Surrogate-model predictions

monoclinic ZrO<sub>2</sub> [No. 14], indium replacing zirconium neighboring germanium replacing zirconium (In<sub>Zr</sub>–Ge<sub>Zr</sub>) by ML-estimated hybrid DFT (HSE06) (remark: shallow levels aren't counted) => transition level ε(3−/−) measured from the VBM 3.89 eV
2H-MoS2 [P63/mmc], C on S's site next to interstitial O by ML-hybrid DFT (HSE06) (remark: shallow levels aren't counted) => acceptor ionization energy (−/0) 0.95 eV
cubic Sc2O3 [Ia-3], N on O's site next to Nb on Sc's site by ML-predicted hybrid DFT (HSE06) (remark: shallow levels aren't counted) => transition level ε(2−/−) measured from the VBM 5.7 eV
wurtzite GaN [P63mc], Ge on Ga's site next to interstitial Ga by ML-hybrid DFT (HSE06) (remark: shallow levels aren't counted) => transition level ε(2+/4+) measured from the VBM 1.35 eV
monoclinic Ga<sub>2</sub>O<sub>3</sub>, zinc replacing gallium neighboring manganese replacing gallium (Zn<sub>Ga</sub>–Mn<sub>Ga</sub>) by ML-estimated hybrid DFT (HSE06) (remark: shallow levels aren't counted) => transition level ε(2−/−) measured from the VBM 3.28 eV
monoclinic ordered Hf<sub>0.5</sub>Zr<sub>0.5</sub>O<sub>2</sub> [No. 7], selenium replacing oxygen neighboring lithium replacing hafnium (Se<sub>O</sub>–Li<sub>Hf</sub>), chemically ordered alloy by estimated hybrid DFT (HSE06) (remark: shallow levels aren't counted) => transition level ε(+/3+) measured from the VBM 1.56 eV
4H-SiC [P63mc], C on Si's site next to Sb on C's site by surrogate hybrid DFT (HSE06) (remark: shallow levels aren't counted) => acceptor ionization energy (−/0) 3.13 eV
Si-I, copper interstitial defect neighboring substitutional phosphorus (Cu<sub>i</sub>–P<sub>Si</sub>) by surrogate hybrid DFT (HSE06) (remark: shallow levels aren't counted) => transition level ε(+/2+) measured from the VBM 0.53 eV
zircon-type HfSiO<sub>4</sub>, boron replacing hafnium neighboring aluminum replacing hafnium (B<sub>Hf</sub>–Al<sub>Hf</sub>) by surrogate hybrid DFT (HSE06) (remark: shallow levels aren't counted) => transition level ε(+/2+) measured from the VBM 0.16 eV
Cu2O [Pn-3m], Si on O's site next to Ta on Cu's site by surrogate hybrid DFT (HSE06) (remark: shallow levels aren't counted) => transition level ε(+/2+) measured from the VBM 1.31 eV
2H-WSe<sub>2</sub>, titanium replacing tungsten neighboring tellurium replacing selenium (Ti<sub>W</sub>–Te<sub>Se</sub>) by surrogate hybrid DFT (HSE06) (remark: shallow levels aren't counted) => acceptor ionization energy (−/0) 0.25 eV
theta-Al<sub>2</sub>O<sub>3</sub>, vanadium interstitial defect neighboring cadmium replacing aluminum by ML-predicted hybrid DFT (HSE06) (remark: shallow levels aren't counted) => transition level ε(0/+) measured from the VBM 4.04 eV
ZB InP, phosphorus vacancy neighboring gallium replacing phosphorus (V<sub>P</sub>–Ga<sub>P</sub>) by ML-predicted hybrid DFT (HSE06) (remark: shallow levels aren't counted) => transition level ε(0/+) measured from the VBM 0.74 eV
CaF2 [Fm-3m], Mg on Ca's site next to N on F's site by surrogate hybrid DFT (HSE06) (remark: shallow levels aren't counted) => transition level ε(0/+) measured from the VBM 3.23 eV
hexagonal BN, sodium replacing boron neighboring sodium replacing boron (Na<sub>B</sub>–Na<sub>B</sub>) by estimated hybrid DFT (HSE06) (remark: shallow levels aren't counted) => transition level ε(4−/3−) measured from the VBM 4.12 eV
cubic GaSb, potassium replacing gallium neighboring hafnium replacing gallium (K<sub>Ga</sub>–Hf<sub>Ga</sub>) by ML-predicted hybrid DFT (HSE06) (remark: shallow levels aren't counted) => acceptor ionization energy (−/0) 0.1 eV